Estimates, from a fitted model

Columns: ML-estimated lattice constant a [angstroms]; ML-estimated total thermal conductivity [W/(m K)]; ML-estimated Debye θ [K]; ML-estimated highest phonon frequency [cm⁻¹]; ML-estimated formation enthalpy [eV/atom]
Fm-3m CrFe2Sn is 5.977, 6.3, 360, 250, 0.06
P4/mmm La2NdIO4 is 4.040, 2.38, 270, 540, -3.5
I-42d SiBeP2 is 5.161, 61, 660, 610, -0.50
P63/mmc PbSiTi2 is 4.466, 13.0, 320, 400, -0.48
I4/mmm Tb2As is 4.205, 7.4, 270, 190, -1.2
R-3m Cs2Zr(HoO3)2 is 6.206, 1.42, 320, 700, -3.3
R-3 Pr6CrO12 is 9.54, 2.00, 370, 710, -3.4
F-43m MnAlCr4S8 is 10.17, 2.83, 380, 430, -1.0
ordered Ga0.5Al0.5Sb (I-42d) is 6.172, 18.2, 280, 330, -0.24
P63/mmc CeNiB is 5.252, 6.4, 320, 620, -0.50
Fm-3m Pt0.9Sb0.1 is 7.82, 17.2, 200, 180, -0.09
R-3m Nb8.51Fe4.49 is 4.914, 17.6, 390, 300, -0.06
P4/mbm Eu2MgPd2 is 7.99, 15.4, 190, 190, -0.70
cesium tungstate (I4/mmm) is 6.65, 1.14, 160, 910, -2.3
I-4 Mg3Se is 5.664, 21.2, 330, 280, -0.66
I4/mmm HoB2As2 is 4.060, 18.0, 370, 850, -0.61
P-31m NiP2S6 is 5.342, 5.1, 240, 590, -0.36
R-3m Co3N2 is 3.571, 11.5, 450, 640, 0.00
P4/nmm La2SbN is 4.826, 2.14, 240, 450, -1.5
P6/mmm HoNb6Sn6 is 5.875, 5.9, 350, 280, -0.37
P4/mbm Y2SnGe2 is 7.48, 10.6, 280, 230, -0.79
P-31m Cu3CoB6P6 is 5.265, 8.2, 600, 750, -0.27
Im-3 Sr0.98Fe4Bi1.208Sb10.872 is 9.18, 1.51, 270, 240, -0.18
Fm-3m Ce0.4Y0.6 is 5.745, 8.8, 170, 160, -0.05
P42/mnm Pr2GaFe14 is 7.38, 10.9, 340, 320, -0.06
Pm-3m Al5CrFeCoCuNi is 3.373, 13.9, 490, 380, -0.37
F-43m AlSb0.98N0.02 is 6.267, 21.6, 290, 380, -0.25
P4122 Sr2AsH4F13 is 7.39, 1.06, 280, 1600, -2.7
Fd-3m ZnCr0.1Fe1.9O4 is 8.64, 7.2, 540, 660, -1.8
F-43m Pr4AlCo is 13.16, 0.80, 190, 220, -0.26
P42/nmc K5TlO4 is 7.77, 1.88, 250, 450, -1.3
P63/mmc TaMn1.4Ti0.6 is 4.859, 12.1, 350, 350, -0.23